All results below come from a machine-learned surrogate that estimates what the named method would give; none is a calculation or measurement. Some random noise has been added.

The ML-r²SCAN value of the separation energy per unit area (after relaxation, impurity kept on the side that minimizes the energy) for an interface holding 7.6e14 atoms/cm² of boron between Ni(001) and N-terminated ε-TaN-type TaN(112̄1) (remark: not checked against measurements) is 2.51 J/m2.
We consider a defect pair of In on a lattice site and Ru on a lattice site in Si, for which the ML-HSE06 complex binding energy for neutral pair from neutral constituents (isolated defects minus complex) is about 0.2 eV.
Note on baddeleyite-type ZrO₂(111) coated with RuAl(110), with 10.1 atoms/nm² of manganese at the boundary (remark: not checked against measurements): relaxed interfacial work of separation with ML-r²SCAN is 2.1 J/m2.
Within ML-r²SCAN, the separation energy per unit area (after relaxation, impurity kept on the side that minimizes the energy) for the Au(111)/Ti-terminated TiB₂(0001) interface with 10.8 atoms of manganese per square nanometre (remark: not checked against measurements) comes to 3.49 J/m2.
Within the ML-HSE06 approximation, the binding energy (positive if they attract) (between neutral defects) for the Ca–Au complex (Ca_Si–Au_Si) in zinc-blende Si0.5Ge0.5 (ordered alloy structure) takes the value 1.0 eV.
Note that the ML-r²SCAN+rVV10 relaxed interfacial work of separation for the Pb(111)-on-B-terminated ZrB₂(0001) interface carrying sulfur at a dose of 2.6e14 cm^-2 (remark: this method has passed no lab check, and failed one on pairs that react) is about 1.68 J/m2.
The pair binding energy (neutral defects, energy released on pairing) for a sodium–arsenic defect pair (Na(Ce)–As(O)) in fluorite ceria, according to ML-HSE06, is about 3.54 eV.
Entry for the dopant-decorated vacancy SnIn2V in α-germanium (remark: all defects neutral): ML-HSE06 total binding energy = 2.7 eV.
The value we adopt for the ML-r²SCAN interfacial dopant segregation energy of the ruthenium interstitial at an interface site in the ScNi/Si(100) stack (remark: an idealized interface) is about -2.11 eV.
For the aluminum-on-Si substitution where WSi₂ meets Si(100) (remark: an idealized interface), the ML-r²SCAN dopant segregation energy (positive if the dopant prefers the semiconductor interior to every interface site) is -1.34 eV.
Result for the W(110)/Ta-terminated tungsten carbide-type TaN(101̄2) boundary decorated with hydrogen at 0.92 monolayer coverage (remark: this method has passed no lab check, and failed one on pairs that react), ML-r²SCAN+rVV10 level, relaxed work of adhesion: about 2.9 J/m2.
The short answer is that the ML-HSE06 binding energy (positive if they attract) (between neutral defects) for a Ca dopant on a Ga site next to interstitial Mo in CuAu-type In0.5Ga0.5As (compositionally ordered alloy) is 1.40 eV.
The ML-HSE06 binding energy (positive if they attract) (between neutral defects) for a silicon dopant on a titanium site next to interstitial chromium in anatase TiO2 (I4_1/amd, no. 141) is about 0.99 eV.
Based on ML-HSE06, the binding energy of the complex for neutral defects (energy cost of separating the pair) for a complex of substitutional Ni on the Ga site and a vacancy on the Sb sublattice in zinc-blende gallium antimonide is estimated at 0.6 eV.
With exchange and correlation described by ML-r²SCAN+rVV10, the relaxed separation work for a layer of CoAl(110) on a substrate of Mo-terminated Mo₃Si(001) with 10.5 atoms/nm² of chlorine sandwiched between them (remark: this method has passed no lab check, and failed one on pairs that react) is about 1.01 J/m2.
Modelling Be on Ge's site next to Pt on Ge's site in zinc-blende SiGe (F-43m, an ordered alloy) with ML-HSE06, one finds that the pair binding energy for neutral defects (positive means attraction) is 0.09 eV.
